Machine-learning estimates, not calculations

Task: estimate the surrogate HSE06 result for an interstitial K atom neighboring a native O interstitial in m-HfO₂ (remark: shallow levels aren't counted).
Answer: transition level ε(2+/+) measured from the VBM 0.61 eV